* Hf2Nb3Mo3N7 (space group I4/m, no. 87): ML-DFT (r2SCAN) phonon-limited resistivity at 300 K 55 μΩ cm
* La3Au5 (space group Cmcm, no. 63): ML-DFT (r2SCAN) phonon-limited resistivity at 300 K 72 μΩ cm
* Nb4Co2N (space group Cmc21, no. 36): ML-DFT (r2SCAN) phonon-limited resistivity at 300 K 131 μΩ cm
* Sc2NdSb (space group Fm-3m, no. 225): ML-DFT (r2SCAN) phonon-limited resistivity at 300 K 64 μΩ cm
* Sc3In2Te (space group Immm, no. 71): ML-PBEsol + spin-orbit coupling phonon-limited resistivity at 300 K 37.8 μΩ cm
* ScNi2P (space group P63/mmc): ML-DFT-PBEsol phonon-limited resistivity at 300 K 24.4 μΩ cm
* Mo2AlC (space group P63/mmc, no. 194): ML-DFT-PBEsol phonon-limited resistivity at 300 K 21.7 μΩ cm
* Ca3Ti3V2As8 (space group I-4m2, no. 119): ML-DFT (r2SCAN) phonon-limited resistivity at 300 K 106 μΩ cm
* MgRh3 (space group Imm2, no. 44): ML-DFT (r2SCAN) phonon-limited resistivity at 300 K 13.5 μΩ cm
* Zr5VSb3 (space group C222, no. 21): ML-DFT (r2SCAN) phonon-limited resistivity at 300 K 102 μΩ cm
* Pt5Si2 (space group C2/c, no. 15): ML-DFT (r2SCAN) phonon-limited resistivity at 300 K 34.3 μΩ cm
* ScTi3Be4Ge4 (space group Cm, no. 8): ML-DFT (r2SCAN) phonon-limited resistivity at 300 K 22.9 μΩ cm
* Nd3SiN3 (space group P4/nmm, no. 129): ML-DFT (r2SCAN) phonon-limited resistivity at 300 K 52 μΩ cm
* Ti2SnC (space group P63/mmc, no. 194): ML-PBEsol + spin-orbit coupling phonon-limited resistivity at 300 K 14.3 μΩ cm
* Ho2Ag3Ge4As (space group P4/mbm, no. 127): ML-DFT (r2SCAN) phonon-limited resistivity at 300 K 40.4 μΩ cm
* Ta6Co3Pd4Pt3Rh9 (space group I4mm, no. 107): ML-DFT (r2SCAN) phonon-limited resistivity at 300 K 28.5 μΩ cm
* Ni6RuCu (space group P4/mmm, no. 123): ML-DFT (r2SCAN) phonon-limited resistivity at 300 K 9.0 μΩ cm
* NbHg3Se5 (space group I-4m2): ML-PBEsol + spin-orbit coupling phonon-limited resistivity at 300 K 149 μΩ cm
* SnZn3 (space group Pnma, no. 62): ML-DFT (r2SCAN) phonon-limited resistivity at 300 K 21.9 μΩ cm
* CaRh2Cu4 (space group I4/mmm, no. 139): ML-DFT (r2SCAN) phonon-limited resistivity at 300 K 14.2 μΩ cm
* Sc6CoSn2 (space group P-62m): ML-DFT (r2SCAN) phonon-limited resistivity at 300 K 83 μΩ cm
* Cr3PdN (space group Imma): ML-DFT (r2SCAN) phonon-limited resistivity at 300 K 66 μΩ cm
* YMg2S3 (space group P-3m1, no. 164): ML-PBEsol + spin-orbit coupling phonon-limited resistivity at 300 K 48 μΩ cm
* MgGaBMo2 (space group I-4m2, no. 119): ML-DFT-PBEsol phonon-limited resistivity at 300 K 33.9 μΩ cm
* Lu5Al2C3 (space group R-3m, no. 166): ML-DFT (r2SCAN) phonon-limited resistivity at 300 K 42.5 μΩ cm
* La8SiTe7 (space group Fm-3m, no. 225): ML-DFT (r2SCAN) phonon-limited resistivity at 300 K 37.1 μΩ cm
* MgTi6Te2Se6 (space group F-43m, no. 216): ML-DFT (r2SCAN) phonon-limited resistivity at 300 K 176 μΩ cm
* LiAu6Al (space group Fm-3m, no. 225): ML-DFT (r2SCAN) phonon-limited resistivity at 300 K 13.2 μΩ cm
* Gd3VO (space group Pm-3m): ML-DFT-PBEsol phonon-limited resistivity at 300 K 98 μΩ cm
* AlS2 (space group P-3m1): ML-DFT (r2SCAN) phonon-limited resistivity at 300 K 39.5 μΩ cm
* Rh3Sn4 (space group R-3m): ML-PBEsol + spin-orbit coupling phonon-limited resistivity at 300 K 16.3 μΩ cm
* CaZr3O (space group Cmcm, no. 63): ML-DFT (r2SCAN) phonon-limited resistivity at 300 K 70 μΩ cm